compound & space group & case & theory & remark & result \\
\hline
MgAs4 & P4_12_12 & As monovacancy & ML-DD-RSH-CAM & further charges may be stable & (+1/0) charge transition level above the VBM 0.77 eV \\
SrPoO3 & P21/m & - & ML-r2SCAN & - & CBM effective mass 0.89 m0 \\
ScAlCr2S6 & R3 & - & ML-r2SCAN & - & formation energy from the elements -1.32 eV atom⁻¹ \\
Mo2IrO6 & P321 & - & ML-r2SCAN & - & plasma frequency 1.02 eV \\
La5As4Te & Immm & (011) surface & ML-r2SCAN+rVV10 & - & workfunction 3.10 eV \\
amorphous SiO2/HfO2 with an oxide layer of 50% Cs and 50% Y & - & - & ML-r2SCAN & a learned potential made the glass; this method failed a lab check; the HfO2 is largely crystalline & Vth shift -1.211 V \\
AlGaSb2(001)–WP2 interface & - & - & ML-r2SCAN with HSE06 band edges & this method failed a lab check & n-type barrier height 0.49 eV \\
BaMg5Ga2 & Immm & - & ML-r2SCAN & - & predicted energy gap 0.00 eV \\
ScGa2BO6 (011) surface & Pnma & - & ML-r2SCAN & - & surface energy 1.34 J/m^2 \\
Na2TcF6 & P-3m1 & Tc self-interstitial & ML-HSE06 & further charges may be stable & (+1/0) charge transition level above the VBM 3.22 eV \\
Fe2AlSb3O12 & Cmmm & (201) surface, from the bulk band edges & ML-r2SCAN+U & - & ionization potential (IP) 7.72 eV \\
AcWO4Br & C2/m & - & ML-r2SCAN & - & bulk modulus B0 56 GPa \\
Cs2SrAl2SiGe2O11 & I-4 & - & ML-r2SCAN & - & r2SCAN-BTE orientationally averaged lattice thermal conductivity at 300 K in the isotopically pure limit 1.48 W/(m K) \\
Y2O3(110)–Pt(111) interface & - & - & ML-r2SCAN+rVV10 with HSE06 band edges & - & n-type barrier height 3.10 eV \\
thiospinel CuZr2S4 & - & - & ML-HSE06 & - & predicted energy gap 0.00 eV \\
cubic ScSb(100) on top of tetragonal InGaSb2(100) [zincblende (110)] & - & - & ML-r2SCAN+rVV10 with HSE06 band edges & this method failed a lab check & n-type barrier height 0.03 eV \\